compound & space group & case & method & remark & result \\
\hline
Ca$_9$Be$_2$In$_6$P$_{16}$ & C2/c & P vacancy defect & ML-HSE06 hybrid DFT & further charges may be stable & (0/-) charge transition level above the VBM 0.86 eV \\
P42/mnm TaO2(110) on C2/m GaTe(20-1) & - & - & ML-r2SCAN+rVV10 with HSE06 band edges & this method failed a lab check & electron injection barrier 0.66 eV \\
In$_2$Se$_5$ & Pmma & - & ML-r2SCAN and r2SCAN+rVV10 & - & static k value 16.3 \\
AlP$_{0.5625}$As$_{0.4375}$/Ga$_{0.3125}$In$_{0.6875}$P interface on AlAs$_{0.9375}$Sb$_{0.0625}$(001) & - & - & ML-HSE06 with spin–orbit coupling & this method failed a lab check & valence band offset ΔE$_v$ (positive if lower in the second layer) -0.25 eV \\
BaSi(PO$_4$)$_2$ & P$\bar{3}$m1 & - & ML-r2SCAN meta-GGA & - & electron effective mass 0.58 m_0 \\
ZnSnAs2 & I-42d & interstitial Sn, in the growth that favours it most & ML-r2SCAN with HSE06 band edges & further charges may be stable & E$_{form}$ (E$_F$ at midgap) 3.03 eV \\
YP5 & P21/m & O on P's site & ML-HSE06 hybrid DFT & further charges may be stable & (+/0) charge transition level above the VBM 0.61 eV \\
Ca$_3$Y$_2$ZnSe$_7$ & R3m & - & ML-r2SCAN+rVV10 & without LO-TO splitting & top zone-centre optical mode 264 cm^-1 \\
PaZr$_4$Ti$_2$MoSe$_{16}$ & C2/m & - & ML-r2SCAN meta-GGA & - & electronic contribution to the dielectric constant 12.0 \\
AgHg$_2$ScTe$_4$ & I$\bar{4}$2m & Sc vacancy defect & ML-r2SCAN+rVV10 with HSE06 band edges & further charges may be stable & (+/0) charge transition level above the VBM 0.35 eV \\
RuAs$_4$(22$\bar{1}$) & P$\bar{1}$ & from the bulk band edges & ML-r2SCAN meta-GGA & - & ionization potential (IP) 5.02 eV \\
silicon ditelluride & R3 & - & ML-r2SCAN meta-GGA & - & direction-averaged phonon thermal conductivity of the isotopically pure crystal at 300 K from the Boltzmann transport equation with r2SCAN 0.65 W/m-K \\
amorphous Fe$_{56}$B$_{36}$C$_8$ & - & - & ML-r2SCAN meta-GGA & a learned potential made the glass; the modulus is about 15% above a fully relaxed glass's & elastic modulus 229 GPa \\
LiPaO3 & R-3c & - & ML-r2SCAN meta-GGA & - & clamped-ion permittivity ε$_∞$ computed with the r2SCAN functional 4.40 \\
amorphous Hf$_8$Sb$_7$Se$_{85}$ & - & - & ML-r2SCAN+rVV10 & a learned potential made the glass & elastic modulus 16.1 GPa \\
BaSr$_3$Mg$_6$Ga$_7$ & Ibam & - & ML-r2SCAN meta-GGA & - & plasma frequency ω$_p$ 2.92 eV \\